Estimated by a model fitted to DFT

monoclinic HfO2 in P21/c, Si on Hf's site next to Si on O's site
functional: surrogate HSE06 hybrid DFT
binding energy E$_{b}$ ((Si$_{Hf}$–Si$_{O}$) (q = +2) formed from Si$_{Hf}$ (q = 0) + Si$_{O}$ (q = +2), positive means attraction): 3.35 eV